# Learned estimates of DFT results

With ML-r2SCAN meta-GGA, we obtain for BaCuLa4O8 (Pmc21, #26) a lower limit of lattice thermal conductivity of 0.93 W m-1 K-1.

With ML-r2SCAN meta-GGA, we obtain for Ca3YAl27Zn4Pt6 (I41/amd, #141) a C11 of 170 GPa.

Calculations on Cs2PaF7 (C2/c, #15) with ML-r2SCAN meta-GGA yield a Poisson's ratio ν of 0.329.

With ML-r²SCAN shifted to the HSE06 gap, we obtain for Ca4TeO3 (P2/c) a direct optical absorption onset E_onset at 10 μm⁻¹ of 3.92 eV.